Estimates, from a fitted model

Columns: ML-estimated lattice thermal conductivity [W/(m K)]; ML-estimated formation enthalpy [eV/atom]; ML-estimated volume per atom V₀ [Å³]; ML-estimated bulk modulus [GPa]
Pt$_3$Ru 8.1 0.04 14.66 280
SnHgMn$_2$O$_4$ 3.79 -1.66 13.81 110
Cu$_{0.01}$Bi$_{1.6}$As$_{0.4}$S$_3$ 0.81 -0.28 24.7 35
Mn2SnCl 2.83 -0.53 19.55 47
Sr5Ga2Sb6 0.96 -0.90 32.3 40
BaSn0.6In1.4 1.31 -0.56 33.9 34
Bi$_2$Ag$_3$BaAsS$_8$ 0.380 -0.53 24.1 40
CaAg2As2 1.08 -0.49 20.7 64
Cu$_{0.7}$Ag$_{0.3}$InTe$_2$ 2.10 -0.31 30.5 40
Ce$_{0.96}$Pr$_{0.04}$Cd$_{0.7}$Sb$_2$ 1.26 -0.85 28.1 64
IrNi3 12.2 0.01 11.82 230
Pb$_3$Pd$_3$HoLiO$_8$ 2.17 -1.52 14.07 90
Ga$_2$ZnO$_2$S$_2$ 10.3 -1.56 16.86 76
Cd$_2$SrCs$_3$Sb$_3$ 0.55 -0.63 38.3 20
GeSbTe$_3$ 0.75 -0.13 31.3 35
CsSrSb 0.77 -0.92 44.4 18
GaCa$_3$Sb$_3$ 1.29 -0.92 29.4 41
ZrKSb 3.01 -0.64 30.4 33
Tl2Co2O3 3.07 -0.96 16.33 51
Sr3TlZn6Sb7 1.25 -0.50 27.3 45
BiDyBa$_2$O$_5$ 1.27 -2.74 18.02 78
ReTeSe 10.1 -0.33 22.5 76
Pb$_{0.9}$Ge$_{0.1}$S (Pnma, #62) 0.65 -0.48 26.3 38
OsCrAs 7.7 -0.16 14.34 190
Ti$_3$Cu$_4$Mn$_2$ 7.2 -0.13 13.72 130
Cu$_2$SrTe$_2$ 1.03 -0.81 24.7 49
Ce0.91Fe4Sb11.2518Bi0.7182 1.36 -0.22 22.5 90
Mo$_3$C 18.3 -0.10 12.94 300
CuBaSb (P6$_3$/mmc, #194) 2.64 -0.76 28.8 49
ZnAg2Se2 0.473 -0.37 21.1 59
Ni$_3$Ce$_2$Ge$_5$ (Ibam, #72) 3.46 -0.70 17.33 110
PdSc$_2$Sb$_3$ 3.09 -0.87 22.1 80